Mn₃Al₂P₄ (manganese aluminum phosphide) (Pnnm), (100) face, from the bulk band edges; ML-r²SCAN+rVV10; VBM depth below vacuum: 5.14 eV
Hf₃Ge₂ deposited on diamond(001); ML-r²SCAN with HSE06 band edges (remark: this method failed a lab check); Schottky barrier to the conduction band: 3.92 eV